Estimated by a model fitted to DFT

rhombohedral KTbS2 (0001)/zinc-blende BeTe (111)A interface by ML-estimated r2SCAN+rVV10 => work of separation 0.3 J/m²
L12 ThRh3 (100)/cubic Pd3Sn (111) interface by ML-estimated r2SCAN+rVV10 => work of separation 3.4 J/m²
cubic Fe4N (110)/rhombohedral Sb2Te3 (0001) interface by ML-estimated r2SCAN+rVV10 (remark: this method failed a lab check: work of separation) => work of separation 1.8 J/m²
rutile IrO2 (101)/monoclinic MgMoO4 (110) interface by ML-estimated r2SCAN+rVV10 (remark: this method failed a lab check: work of separation) => work of separation 1.4 J/m²
cubic CsPbCl3 (110)/monoclinic Bi2In4S9 (100) interface by ML-estimated r2SCAN+rVV10 => work of separation 0.3 J/m²
Pnma ZrPtGe(100) on Pnma Ni3B(011) by ML-estimated r2SCAN+rVV10 => work of separation 4.3 J/m²
cubic SrF2 (110)/hexagonal YCuO2 (11-20) interface by ML-estimated r2SCAN+rVV10 => work of separation 1 J/m²
orthorhombic InOF (100)/monoclinic LuTaO4 (010) interface by ML-estimated r2SCAN+rVV10 => work of separation 1.1 J/m²
tetragonal Mo5Si3 (110)/trirutile MgSb2O6 (001) interface by ML-estimated r2SCAN+rVV10 (remark: this method failed a lab check: work of separation) => work of separation 3.5 J/m²
F-43m SiC(110) on P2/c ScTaO4(110) by ML-estimated r2SCAN+rVV10 => work of separation 2.1 J/m²
rhombohedral LaAlO3 (10-14)/orthorhombic Ca3GeO (121) interface by ML-estimated r2SCAN+rVV10 => work of separation 1.1 J/m²
trigonal MgCl2 (0001)/trigonal BaMg2P2 (0001) interface by ML-estimated r2SCAN+rVV10 => work of separation 0.2 J/m²